Estimated by a model fitted to DFT

{"compound": "MgSc2S4 (110) covered by Cu (110)", "method": "ML-predicted r2SCAN+rVV10", "remark": "this method failed a lab check: work of separation", "separation work [J/m2]": 1.26}
{"compound": "Ir3Si (001) covered by In (110)", "method": "ML-predicted r2SCAN+rVV10", "separation work [J/m2]": 3.28}
{"compound": "B-terminated YB2 (0001)–Nb (110) interface", "method": "ML-predicted r2SCAN+rVV10", "remark": "this method has passed no lab check, and failed one on pairs that react", "ideal work of separation (W_sep) [J/m2]": 6.44}
{"compound": "NaBr (100) covered by ScAuSn (100)", "method": "ML-predicted r2SCAN+rVV10", "separation work [J/m2]": 0.41}
{"compound": "4H SiC (0001)B covered by hexagonal MoTe2 (0001)", "method": "ML-predicted r2SCAN+rVV10", "separation work [J/m2]": 0.63}
{"compound": "Bi2MgO6 (101) covered by Ir (111)", "method": "ML-predicted r2SCAN+rVV10", "remark": "this method failed a lab check: work of separation", "separation work [J/m2]": 3.36}
{"compound": "Ta3N5 (001) covered by Ag2BaSnSe4 (001)", "method": "ML-predicted r2SCAN+rVV10", "separation work [J/m2]": 0.84}
{"compound": "Pm-3m Pd3Sn(111) on Fm-3m Pt(100)", "method": "ML-predicted r2SCAN+rVV10", "separation work [J/m2]": 3.56}
{"compound": "I4/mmm In(101) on R-3c ScBO3(10-14)", "method": "ML-predicted r2SCAN+rVV10", "remark": "this method failed a lab check: work of separation", "separation work [J/m2]": 0.41}
{"compound": "Cu3Ge (001) covered by ThRh3 (111)", "method": "ML-predicted r2SCAN+rVV10", "separation work [J/m2]": 3.24}
{"compound": "Ru7B3 (0001) covered by PdCoO2 (0001)", "method": "ML-predicted r2SCAN+rVV10", "separation work [J/m2]": 4.76}
{"compound": "Pm-3n V3Ge(100) on P63/mmc Co(0001)", "method": "ML-predicted r2SCAN+rVV10", "separation work [J/m2]": 4.32}
{"compound": "AgInSe2 (101) covered by Ge2As2Te5 (0001)", "method": "ML-predicted r2SCAN+rVV10", "separation work [J/m2]": 0.28}
{"compound": "FeRh (100) covered by VNi3 (101)", "method": "ML-predicted r2SCAN+rVV10", "separation work [J/m2]": 4.91}
{"compound": "F-43m AlP(100) on P63mc MgTe(11-20)", "method": "ML-predicted r2SCAN+rVV10", "separation work [J/m2]": 1.07}
{"compound": "Cmcm YGe(010) on P-3m1 Ni2In3(01-11)", "method": "ML-predicted r2SCAN+rVV10", "separation work [J/m2]": 1.82}
{"compound": "cubic GeTe (100) covered by ZrC (100)", "method": "ML-predicted r2SCAN+rVV10", "remark": "this method failed a lab check: work of separation", "separation work [J/m2]": 1.35}
{"compound": "Sc3InN (100) covered by Rh (111)", "method": "ML-predicted r2SCAN+rVV10", "separation work [J/m2]": 4.22}
{"compound": "SiC (111)B [F-43m] covered by Na (111)", "method": "ML-predicted r2SCAN+rVV10", "remark": "this method failed a lab check: work of separation", "separation work [J/m2]": 2.18}
{"compound": "P63/mmc Mg(10-10) on I4/mmm HfH2(112)", "method": "ML-predicted r2SCAN+rVV10", "separation work [J/m2]": 1.74}
{"compound": "Te4O9 (0001) covered by ZrNi3 (0001)", "method": "ML-predicted r2SCAN+rVV10", "remark": "this method failed a lab check: work of separation", "separation work [J/m2]": 2.42}
{"compound": "BaZrN2 (001) covered by Ba2PbO4 (001)", "method": "ML-predicted r2SCAN+rVV10", "separation work [J/m2]": 1.59}
{"compound": "AgGaTe2 (110) covered by Sn (110)", "method": "ML-predicted r2SCAN+rVV10", "remark": "this method failed a lab check: work of separation", "separation work [J/m2]": 0.68}
{"compound": "P63/mmc Nb2GaC(0001) on F-43m InAs(111)A", "method": "ML-predicted r2SCAN+rVV10", "remark": "this method failed a lab check: work of separation", "separation work [J/m2]": 3.17}
{"compound": "RbLaS2 (10-14) covered by TiO2 (110) [P42/mnm]", "method": "ML-predicted r2SCAN+rVV10", "separation work [J/m2]": 0.58}
{"compound": "Pm-3m MgPd(100) on F-43m AlAs(110)", "method": "ML-predicted r2SCAN+rVV10", "remark": "this method failed a lab check: work of separation", "separation work [J/m2]": 1.99}
{"compound": "Ca4Bi2O (001) covered by AuBr (001)", "method": "ML-predicted r2SCAN+rVV10", "separation work [J/m2]": 0.35}
{"compound": "InSb (100) covered by BaHI (001)", "method": "ML-predicted r2SCAN+rVV10", "separation work [J/m2]": 0.39}
{"compound": "P42/mnm ZnF2(110) on F-43m CdTe(100)", "method": "ML-predicted r2SCAN+rVV10", "separation work [J/m2]": 0.4}
{"compound": "Ag (110) covered by MoB2 (10-14)", "method": "ML-predicted r2SCAN+rVV10", "separation work [J/m2]": 2.29}
{"compound": "TaN (11-20) [P-62m] covered by YSi (010)", "method": "ML-predicted r2SCAN+rVV10", "separation work [J/m2]": 2.63}
{"compound": "rhombohedral InSe (0001) covered by SrZn2P2 (0001)", "method": "ML-predicted r2SCAN+rVV10", "separation work [J/m2]": 0.48}